Values estimated by a neural network for materials that may not exist

[ML-r2SCAN+rVV10] SnS2 [P-3m1], (0001) surface: ionization energy = 7.03 eV
[ML-r2SCAN+rVV10] tetragonal ReTcS4F24(111) surface [P4/mmm, tetragonal]: ionization energy = 7.72 eV
[ML-r2SCAN+U+rVV10] tetragonal BiAlCrO6 (bismuth aluminum chromium oxide) [P42nm, tetragonal], (110) slab: ionization energy = 7.02 eV
[ML-r2SCAN+rVV10] orthorhombic Dy2MgS4 (dysprosium magnesium sulfide) [Cmc21, orthorhombic], (001) slab (remark: 4f levels left out): ionization energy = 6.25 eV
[ML-r2SCAN+rVV10] orthorhombic CsTmHgS3 (cesium thulium mercury sulfide) [Cmcm, orthorhombic], (151) slab (remark: 4f levels left out): ionization energy = 4.89 eV
[ML-r2SCAN+rVV10] orthorhombic RbSbO2(100) surface [Pbcm, orthorhombic]: ionization energy = 5.18 eV
[ML-r2SCAN meta-GGA] Sr6NdZn3B3O9F12 [Pm], (11-2) surface (remark: 4f levels left out): ionization energy = 5.56 eV
[ML-r2SCAN meta-GGA] tetragonal B2Be2GeO7(100) surface [P-421m, tetragonal]: ionization energy = 7.97 eV
[ML-r2SCAN+rVV10] monoclinic ZrAg2SnSe3S(010) surface [P2/c, monoclinic]: ionization energy = 5.19 eV
[ML-r2SCAN+rVV10] tetragonal Ca2GaSnN3 (calcium gallium tin nitride) [P4/nmm, tetragonal], (001) slab: ionization energy = 3.93 eV
[ML-r2SCAN+rVV10] rhombohedral CsTaN2 (cesium tantalum nitride) [R-3m, rhombohedral], (10-14) slab: ionization energy = 2.74 eV
[ML-r2SCAN meta-GGA] tetragonal AgGaSe2 (silver gallium selenide) [I-42d, tetragonal], (110) slab: ionization energy = 5.90 eV
[ML-r2SCAN meta-GGA] LaAg4Y3(SeO4)8 [C2/m], (20-1) surface: ionization energy = 6.19 eV
[ML-r2SCAN+rVV10] ZnCO2 [Pna21], (110) surface: ionization energy = 6.54 eV
[ML-r2SCAN meta-GGA] orthorhombic BaVO3Br(001) surface [Pnma, orthorhombic]: ionization energy = 7.09 eV
[ML-r2SCAN meta-GGA] triclinic NaCaP (sodium calcium phosphide) [P-1, triclinic], (100) slab: ionization energy = 2.93 eV